Please note that all values here are machine-learned estimates of the indicated method's results, not actual calculations or measurements. Some random noise has been added.

The value we adopt for the ML-r2SCAN interfacial dopant segregation energy of TaN on Si(111) with an extra W atom between lattice sites at the interface (remark: an idealized interface) is -0.8 eV.
In the ML-HSE06 description of the Pt interstitial in the first coordination shell of Cl on the O sublattice in wurtzite BeO, the binding energy (cost of moving the two defects far apart, all species neutral) is 0.5 eV.
Turning to interstitial F located at the Si(111)/YGa (relaxed from COD 2310244) boundary (remark: an idealized interface), the ML-r2SCAN segregation energy (minimum dopant energy over interface sites minus its energy within the semiconductor) amounts to -4.43 eV.
Using ML-r2SCAN, we find that the work of separation (relaxed separated slabs minus the joined interface, per unit area, with the impurity on its preferred side) for a layer of Co(0001) on a substrate of HfO2(111) (baddeleyite structure) with 4.1 atoms/nm² of F sandwiched between them (remark: not checked against measurements) is 1.1 J/m2.
Method: ML-HSE06; property: defect binding energy (pair and separate parts all uncharged, positive means bound); structure: a pair of adjacent defects in α-Al2O3 comprising an interstitial Co atom and Pt at an interstitial site; value: about 2.3 eV.
In this work, the relaxed separation work (lower of the values for leaving the impurity on the film or on the substrate) for TiN(001) on La-ended X1 oxyorthosilicate-type La2SiO5(010) with F at a dose of 7.3e14 cm^-2 trapped beneath the film (remark: this method failed a lab check: a work of adhesion's change between two substrates) at the ML-r2SCAN+rVV10 level is 1.70 J/m².
